# ML estimates for materials that may not exist (not first-principles results)

monoclinic La₃ONSe₂ [#12] was studied in ML-DFT-r2SCAN, where its electron effective mass m* equals 1.10 m₀. Within ML-r2SCAN+rVV10, trigonal RbLiThCl₆ [#163] is found to have an electron effective mass m* of 39 m₀. Within ML-r2SCAN+U, monoclinic Na₃Co₅O₁₀ [#8] is found to have an electron effective mass m* of 7.1 m₀. Within ML-DFT-r2SCAN, rhombohedral Ba₃Ir₂O₉ [#167] is found to have an electron effective mass m* of 8.4 m₀. CaAgScS3 [P21/m] was studied in ML-DFT-r2SCAN, where its electron effective mass m* equals 0.62 m₀. Within ML-DFT-r2SCAN, triclinic Sr₅SiGeIF [#2] is found to have an electron effective mass m* of 0.35 m₀. Within ML-r2SCAN+U, triclinic Ca₃Fe₁₆O₂₉ [#1] is found to have an electron effective mass m* of 3.8 m₀. Within ML-DFT-r2SCAN, Rb2CoH5 [I4mm] is found to have an electron effective mass m* of 1.43 m₀. Within ML-r2SCAN+rVV10, orthorhombic BaAl₂Se₂Te₂ [#66] is found to have an electron effective mass m* of 0.45 m₀. rhombohedral Ag₁₂HgS₆ [#148] was studied in ML-r2SCAN+rVV10, where its electron effective mass m* equals 0.34 m₀. monoclinic SrTaON₂ [#12] was studied in ML-DFT-r2SCAN, where its electron effective mass m* equals 1.35 m₀. Within ML-r2SCAN+rVV10, trigonal CsNaTeBr₆ [#143] is found to have an electron effective mass m* of 2.44 m₀. monoclinic Ca₂TiNbO₆ [#11] was studied in ML-r2SCAN+U, where its electron effective mass m* equals 1.09 m₀. tetragonal NaAl₂ThO₈ [#119] was studied in ML-r2SCAN+U, where its electron effective mass m* equals 2.28 m₀. tetragonal AgAlGeTe₄ [#82] was studied in ML-r2SCAN+rVV10, where its electron effective mass m* equals 0.46 m₀. orthorhombic NiV₂O₆ (nickel metavanadate) [#38] was studied in ML-r2SCAN+U, where its electron effective mass m* equals 2.66 m₀. tetragonal ordered Zn₀.₇₅Cd₀.₂₅InAgS₃ [#81] was studied in ML-DFT-r2SCAN, where its electron effective mass m* equals 0.170 m₀. orthorhombic KVO(SiO₄) [#19] was studied in ML-r2SCAN+U, where its electron effective mass m* equals 9.0 m₀. Within ML-DFT-r2SCAN, tetragonal CaBiVO₅ [#119] is found to have an electron effective mass m* of 1.44 m₀. triclinic C₈H₂₄AsOSi₂ [#2] was studied in ML-r2SCAN+rVV10, where its electron effective mass m* equals 1.13 m₀. Within ML-r2SCAN+rVV10, monoclinic C₁₃H₁₁Br₂N₃O₃ [#4] is found to have an electron effective mass m* of 9.1 m₀. tetragonal MgIn₂Se₄ (magnesium indium selenide) [#121] was studied in ML-r2SCAN+rVV10, where its electron effective mass m* equals 0.177 m₀. monoclinic Na₃(NO₃)(SO₄)·Cu₂O [#11] was studied in ML-r2SCAN+rVV10, where its electron effective mass m* equals 5.0 m₀. Within ML-r2SCAN+rVV10, triclinic C₃₂H₂₆F₁₀N₂O₄ [#2] is found to have an electron effective mass m* of 7.5 m₀. hexagonal NaZr₃GaBi₆O₁₇ [#186] was studied in ML-DFT-r2SCAN, where its electron effective mass m* equals 0.74 m₀. Within ML-r2SCAN+rVV10, hexagonal TlP₄O₆I [#191] is found to have an electron effective mass m* of 0.75 m₀. Within ML-r2SCAN+rVV10, monoclinic ordered BaAg₂Sn₀.₄Ge₀.₆TeS₃ [#15] is found to have an electron effective mass m* of 0.42 m₀. Within ML-DFT-r2SCAN, triclinic PrSb₃O₉ [#1] is found to have an electron effective mass m* of 0.40 m₀. triclinic ordered K₀.₅Na₀.₅NbO₂F₂ [#2] was studied in ML-DFT-r2SCAN, where its electron effective mass m* equals 3.2 m₀. Within ML-DFT-r2SCAN, monoclinic KBa₂Sn₄P₃O₁₄ [#8] is found to have an electron effective mass m* of 1.13 m₀. orthorhombic Na₂MgTe₂ [#72] was studied in ML-DFT-r2SCAN, where its electron effective mass m* equals 0.226 m₀. Within ML-DFT-r2SCAN, rhombohedral Mg₂Mo₃O₈ [#160] is found to have an electron effective mass m* of 7.2 m₀.